Estimates, from a fitted model

# ML-estimated band-gap energy [electron-volts]; ML-estimated Debye temperature [K]; ML-estimated formation enthalpy [eV atom⁻¹]
Si₀.₉Ge₀.₁O₂ = 7.74, 550, -3.02
Ba₀.₅₈Pb₀.₄₂S = 1.95, 200, -1.60
LiV₀.₁₅Cu₃Sn₁.₈₅O₆ = 2.27, 380, -1.45
MoSnRb₂As₂O₁₀ = 3.07, 310, -1.85
Cd0.9Co0.1Al2O4 = 4.16, 580, -2.86
LiLa₃GeS₇ = 2.85, 300, -1.90
Ag3As0.75Bi0.25Se3 = 1.63, 130, -0.15
Te0.86S0.14 = 0.61, 150, -0.01
CuZrNaSe₃ = 1.01, 210, -1.20
Sn₇Ga₃K₃S₂₀ = 2.61, 220, -0.81
Ge₀.₉₅Co₀.₀₅O₂ = 4.25, 480, -1.91
ErNi₀.₉₄₀₈N₀.₀₁₉₂Sb = 0.16, 310, -0.95
Nb₂ScNO₅ = 2.52, 540, -2.86
CuBeSb = 0.75, 350, -0.06
Cs2NaInBr0.3Cl5.7 = 4.61, 190, -1.98
Hg₂.₇Cr₀.₃S₂F₂ = 2.19, 160, -1.01
SeS₃ = 2.26, 170, 0.00
CoV₃.₉₉Nb₀.₀₁H₁₆N₂O₁₆ = 2.39, 390, -1.35
LiTlIn2Se4 = 1.80, 180, -0.75
CrZn₂Y₂O₈ = 2.18, 440, -2.68
Na₁.₈₄Li₀.₁₆Zn₂O₃ = 3.12, 400, -1.73
AlRbSe₂ = 3.53, 160, -1.37
NH₄Cd₀.₉Zn₀.₁Cl₃ = 4.91, 220, -0.86
Ga₂Ba₃P₄O₁₆ (No. 60) = 5.56, 390, -2.89